Estimated by a model fitted to DFT

{"compound": "hexagonal LaZn5(11-21) grown on bcc W(100)", "method": "surrogate r2SCAN+rVV10", "interfacial work of separation [J/m²]": 3.69}
{"compound": "Heusler Co2MnGe(110) grown on orthorhombic SrBi2Ta2O9(100)", "method": "surrogate r2SCAN+rVV10", "remark": "this method failed a lab check: work of separation", "interfacial work of separation [J/m²]": 1.74}
{"compound": "cubic TiW(110) [bcc (110)] grown on orthorhombic ScSi(010)", "method": "surrogate r2SCAN+rVV10", "interfacial work of separation [J/m²]": 2.86}
{"compound": "Li(110) on a SnO(001) substrate", "method": "surrogate r2SCAN+rVV10", "remark": "this method failed a lab check: a work of adhesion's change between two substrates", "interfacial work of separation [J/m²]": 0.66}
{"compound": "La(001) on a Mo-terminated SrMoO3(001) substrate", "method": "surrogate r2SCAN+rVV10", "remark": "this method has passed no lab check, and failed one on pairs that react", "interfacial work of separation [J/m²]": 2.27}
{"compound": "cubic Nb3Sn(100) grown on tetragonal YSi2(001)", "method": "surrogate r2SCAN+rVV10", "interfacial work of separation [J/m²]": 3.09}
{"compound": "TiAl(101) on BeO(10−10) (wurtzite structure)", "method": "surrogate r2SCAN+rVV10", "remark": "this method failed a lab check: a work of adhesion's change between two substrates", "interfacial work of separation [J/m²]": 0.72}
{"compound": "I4/mcm CuAl2(110) on Fm-3m Cs2TeCl6(111)", "method": "surrogate r2SCAN+rVV10", "remark": "this method failed a lab check: work of separation", "interfacial work of separation [J/m²]": 0.47}
{"compound": "Ga(010) on a Sr-terminated SrZrO3(101) substrate", "method": "surrogate r2SCAN+rVV10", "remark": "this method failed a lab check: a work of adhesion's change between two substrates", "interfacial work of separation [J/m²]": 0.86}
{"compound": "δ-Ni2Si(100) grown on monoclinic HfSe3(001)", "method": "surrogate r2SCAN+rVV10", "remark": "this method failed a lab check: work of separation", "interfacial work of separation [J/m²]": 1.49}
{"compound": "TiSi2(010) [Fddd] grown on aragonite-type NdBO3(100)", "method": "surrogate r2SCAN+rVV10", "remark": "this method failed a lab check: work of separation", "interfacial work of separation [J/m²]": 1.31}
{"compound": "Sr(111) on a B-terminated VB2(0001) substrate", "method": "surrogate r2SCAN+rVV10", "remark": "this method has passed no lab check, and failed one on pairs that react", "interfacial work of separation [J/m²]": 2.94}